formula; symmetry; case; theory; remark; result
AlZnFeO4; C2; (20-1) surface; ML-DFT-r2SCAN; -; r²SCAN adsorption energy of CO -0.7 eV
Ta3Ba/a-SiO2 gate stack; -; -; ML-DFT-r2SCAN; "a learned potential made the glass; this method failed a lab check"; metal gate effective work function 2.9 eV
CuSe2 contact on O-terminated diamond(001); -; -; ML-DFT-r2SCAN; -; specific interfacial energy -0.7 J m⁻²
Cd2HfSiO6; P2_1/c; neutral missing oxygen atom (VO), O-rich conditions; ML-DFT-r2SCAN; -; defect formation enthalpy ΔH_f 5.0 eV
amorphous Mg18S40Te42; -; -; ML-DFT-r2SCAN; a learned potential made the glass; static relative permittivity 21
Y16TaN7O8; Pm; -; ML-DFT-r2SCAN; -; modulus of rigidity (G) 95 GPa
La2V4AuSc3; Immm; -; ML-DFT-r2SCAN; -; formation enthalpy -0.1 eV/atom
bilayer Ti2SbSe2; -; -; ML-r2SCAN+rVV10; this method failed a lab check; separation energy per unit area 0.39 J m⁻²
VPd5Pt6; Immm; (001) surface; ML-DFT-r2SCAN; -; E_vac − E_F 5.1 eV
Al2MgZr2 intermetallic; P-3m1; -; ML-DFT-r2SCAN; -; K_0 86 GPa
CdMnTeO6; P2_1; -; ML-r2SCAN+U; -; K_0 151 GPa
bilayer V3TeI7; -; -; ML-r2SCAN+rVV10; this method failed a lab check; separation energy per unit area 0.23 J m⁻²
Sc4InGaS8; Amm2; -; ML-HSE06+D3; -; predicted energy band gap 1.7 eV
Sr in Ru at 700 K; -; -; ML-DFT-r2SCAN; -; Gibbs energy of GB segregation -1.7 eV
ZnCdS (50% Zn)/InAs interface on In0.5625Al0.4375P(001); -; -; ML-HSE06 + SOC; this method failed a lab check; conduction band discontinuity ΔE_c (positive if higher in the second layer) -0.5 eV
a-Sn0.46Zn0.22W0.2In0.12O1.92; -; -; ML-r2SCAN+rVV10; a learned potential made the glass; density (d) 6.6 g/cm^3
amorphous carbon-hydrogen (69 at.% C and 31 at.% H, density 1.743 g/cm³); -; -; ML-r2SCAN+rVV10; a learned potential made the glass; energy of formation 0.2 eV/atom
Ag(111) coating on TeO2(100) (paratellurite structure); -; -; ML-r2SCAN+rVV10; this method failed a lab check; interface separation energy 0.4 J m⁻²
Li2CuGe (lithium copper germanide); Fm-3m; -; ML-r2SCAN+D4; -; K_0 64 GPa
TiN(001) on Ti-ended Ti5Si3(0001) (Mn5Si3 structure); -; -; ML-r2SCAN+rVV10; this method failed a lab check; interface separation energy 2.0 J m⁻²
Be2N2S; C2/c; -; ML-DFT-r2SCAN; -; average electron effective mass 0.6 mₑ
a-Ge0.15Si0.06Te0.6S0.19; -; -; ML-r2SCAN+D3; a learned potential made the glass; predicted E_g excluding tail states 1.1 eV
Zr5Os2B8 (zirconium osmium boride); Immm; -; ML-DFT-r2SCAN; -; unscreened plasma frequency 3.0 eV
NbON; C2/m; (110) facet, from the bulk band edges; ML-DFT-HSE06; -; VBM depth below vacuum 7.2 eV